{"formula": "calcium aluminum phosphide (Ca3Al2P4)", "sg": "Pnnm, No. 58", "xc": "ML-HSEsol", "ε∞": 7.46}
{"formula": "Mg2Hg3Se3O2", "sg": "I-4m2, No. 119", "xc": "ML-hybrid DFT (HSE06)", "ε∞": 6.98}
{"formula": "Ca3As2P", "sg": "P-62m", "xc": "ML-r2SCAN and r2SCAN+rVV10", "ε∞": 8.1}
{"formula": "strontium beryllium arsenide (Sr2BeAs2)", "sg": "Ibam, No. 72", "xc": "ML-hybrid DFT (HSE06)", "ε∞": 7.92}
{"formula": "SrBe(O2)2", "sg": "C2, No. 5", "xc": "ML-DFT (r2SCAN)", "ε∞": 2.88}
{"formula": "Ca2NbSbO7", "sg": "Ima2, No. 46", "xc": "ML-DFT (r2SCAN)", "ε∞": 4.11}
{"formula": "VO(SO4)", "sg": "Cc, No. 9", "xc": "ML-r2SCAN+U and HSE06", "ε∞": 3.38}
{"formula": "C14H11N3O5", "sg": "P-1, No. 2", "xc": "ML-hybrid DFT (HSE06)", "ε∞": 3.09}
{"formula": "strontium chloride (SrCl2)", "sg": "P-3m1, No. 164", "xc": "ML-hybrid DFT (HSE06)", "ε∞": 2.56}
{"formula": "NbCd3Cu3Te2Se5", "sg": "Cmm2, No. 35", "xc": "ML-hybrid DFT (HSE06)", "ε∞": 7.04}
{"formula": "gadolinium indium oxide (GdIn31O48)", "sg": "P2, No. 3", "xc": "ML-DFT (r2SCAN)", "r2SCAN-calculated ε_inf": 4.42}
{"formula": "AuGa24B7N32", "sg": "P1, No. 1", "xc": "ML-DFT (r2SCAN)", "r2SCAN-calculated ε_inf": 6.36}
{"formula": "Ca2Y2Ni2MoF18", "sg": "P-1", "xc": "ML-r2SCAN+U and HSE06", "ε∞": 2.19}
{"formula": "Lu2TcTeO7", "sg": "Pmmm, No. 47", "xc": "ML-DFT (r2SCAN)", "r2SCAN-calculated ε_inf": 5.66}
{"formula": "Sr2BeBiN", "sg": "P21/m", "xc": "ML-r2SCAN and r2SCAN+rVV10", "ε∞": 8.4}
{"formula": "magnesium tin lead sulfide (Mg3Sn2Pb9S15)", "sg": "Cm, No. 8", "xc": "ML-hybrid DFT (HSE06)", "ε∞": 10.3}
{"formula": "Sn2TeS", "sg": "I-42d, No. 122", "xc": "ML-DFT (r2SCAN)", "r2SCAN-calculated ε_inf": 14.1}
{"formula": "Be6Zn13Te6Se13", "sg": "Fdd2, No. 43", "xc": "ML-r2SCAN and r2SCAN+rVV10", "ε∞": 6.69}
{"formula": "Zn3BN3", "sg": "Pccn", "xc": "ML-hybrid DFT (HSE06)", "ε∞": 5.02}
{"formula": "CuSi2InSe4", "sg": "I-42m, No. 121", "xc": "ML-DFT (r2SCAN)", "r2SCAN-calculated ε_inf": 9.7}
{"formula": "BaZnI4", "sg": "P2/m", "xc": "ML-DFT (r2SCAN)", "r2SCAN-calculated ε_inf": 3.65}
{"formula": "Ag2Zn2SiO5", "sg": "P2_1/c, No. 14", "xc": "ML-DFT (r2SCAN)", "ε∞": 4.06}
{"formula": "CsIO4", "sg": "I4_1/a, No. 88", "xc": "ML-DFT (r2SCAN)", "ε∞": 2.54}
{"formula": "GeV3O9", "sg": "P4/ncc, No. 130", "xc": "ML-HSE06, on the structure from r2SCAN+U", "ε∞": 3.56}